Values estimated by a neural network.

compound, symmetry, theory, lowest principal unscreened plasma frequency [eV]
Cu4Al3, P-3m1, ML-DFT (r2SCAN), 6.39
orthorhombic YMg₂ intermetallic, #74, ML-DFT (r2SCAN), 3.54
Mg2TaC2, C2/c, ML-DFT (r2SCAN), 2.05
monoclinic YZn₂Ge₂ (yttrium zinc germanide), #12, ML-DFT (r2SCAN), 3.17
tetragonal Yb₂AgO₇ (ytterbium silver oxide), #115, ML-DFT (r2SCAN), 0.89
hexagonal RbMo₃Se₃ (rubidium molybdenum selenide), #176, ML-r2SCAN+rVV10, 0.23
triclinic NiCr₁₁S₁₆ (nickel chromium sulfide), #2, ML-DFT (r2SCAN), 0.86
monoclinic TiTaS₄ (titanium tantalum sulfide), #10, ML-r2SCAN+rVV10, 1.28
monoclinic Zn₂Cr₄Co₃Ni₃ intermetallic, #6, ML-DFT (r2SCAN), 1.69
tetragonal Ag₃Rh₄SiSr₂, #115, ML-DFT (r2SCAN), 2.66
tetragonal ScRh₄Zn₈ intermetallic, #139, ML-DFT (r2SCAN), 4.15
monoclinic Au₄C₃P₈Sc₄Ta₁₀, #7, ML-DFT (r2SCAN), 1.59
rhombohedral HfZrInN (hafnium zirconium indium nitride), #160, ML-DFT (r2SCAN), 3.27
orthorhombic CePrAlZn intermetallic, #63, ML-DFT (r2SCAN), 2.02
tetragonal YMg₉N₂ (yttrium magnesium nitride), #123, ML-DFT (r2SCAN), 2.89
C20H20F6PTe12, P1, ML-r2SCAN+rVV10, 0.10
tetragonal Hf₅Zn₃Ga₂Pd₆ intermetallic, #123, ML-DFT (r2SCAN), 1.86
ScGaSiNi2, I4/mmm, ML-DFT (r2SCAN), 4.58
orthorhombic Al₂Pd₃Ga intermetallic, #65, ML-DFT (r2SCAN), 7.16
orthorhombic Ca₃Zn₈Sn₉Rh intermetallic, #65, ML-DFT (r2SCAN), 2.53
orthorhombic HfCoPtCu intermetallic, #47, ML-DFT (r2SCAN), 2.37
SrRu2BP, I4mm, ML-DFT (r2SCAN), 1.78
monoclinic La₄ReS₂Se, #10, ML-r2SCAN+rVV10, 2.20
hexagonal NaZn₂ intermetallic, #191, ML-DFT (r2SCAN), 6.38